A fitted model's guesses for possibly hypothetical materials (not first-principles results).

We ran ML-r2SCAN on Sc2Nb12MoAs12 (R3m, #160) and found that its Drude plasma frequency is 2.06 eV.
When Cu6BeSe2 (P-4m2, #115) is calculated with ML-r2SCAN, the Drude plasma frequency is 2.90 eV.
When Ba2IrZn8 (Cmm2, #35) is calculated with ML-r2SCAN, the Drude plasma frequency is 3.08 eV.
We ran ML-r2SCAN on LaCaPd4Ga2 (Pmc2_1, #26) and found that its Drude plasma frequency is 3.43 eV.
When MgNa4N3 (P6_3/mmc, #194) is calculated with ML-r2SCAN, the Drude plasma frequency is 1.99 eV.
When BaNiIrMg (R3m, #160) is calculated with ML-r2SCAN, the Drude plasma frequency is 3.06 eV.
When PdAg (P4/nmm, #129) is calculated with ML-r2SCAN, the Drude plasma frequency is 6.37 eV.
We ran ML-r2SCAN on V3W3Mo2 (Immm, #71) and found that its Drude plasma frequency is 6.60 eV.
We ran ML-r2SCAN on ZnMg14Bi (Amm2) and found that its Drude plasma frequency is 4.86 eV.
We ran ML-r2SCAN on Pa3IrIn2RuGe2 (Amm2, #38) and found that its Drude plasma frequency is 1.63 eV.
When Ca2Ta4PdB4 (Fmmm, #69) is calculated with ML-r2SCAN, the Drude plasma frequency is 2.86 eV.
We ran ML-r2SCAN on La12ScSn3 (P-1, #2) and found that its Drude plasma frequency is 2.09 eV.
When FeInZrS3 (Cmcm, #63) is calculated with ML-r2SCAN, the Drude plasma frequency is 1.46 eV.
When Ca2Mg3Zn4 (Cmce, #64) is calculated with ML-r2SCAN, the Drude plasma frequency is 4.35 eV.
We ran ML-r2SCAN on SrZn2GeSn (I4mm) and found that its Drude plasma frequency is 3.80 eV.
When LaPt2Au4 (I4/mmm, #139) is calculated with ML-r2SCAN, the Drude plasma frequency is 4.45 eV.
When Sr2Pd6GeSb (C2/m, #12) is calculated with ML-r2SCAN, the Drude plasma frequency is 3.21 eV.
We ran ML-r2SCAN on Y4CoB (F-43m, #216) and found that its Drude plasma frequency is 1.04 eV.
We ran ML-r2SCAN on Ti6Co2N (Immm) and found that its Drude plasma frequency is 1.67 eV.
We ran ML-r2SCAN on CaAg6Al6 (Immm, #71) and found that its Drude plasma frequency is 4.90 eV.
When Mg6PtAg2 (P-3m1, #164) is calculated with ML-r2SCAN, the Drude plasma frequency is 6.83 eV.
When FeIr6Zn (P4/mmm) is calculated with ML-r2SCAN, the Drude plasma frequency is 4.36 eV.
When Pt2AgZn2 (P2/m, #10) is calculated with ML-r²SCAN, from the Fermi surface, the directionally averaged Drude plasma energy is 6.65 eV.
When CaNiZn4 (P-6m2) is calculated with ML-r2SCAN, the Drude plasma frequency calculated with r2SCAN is 5.53 eV.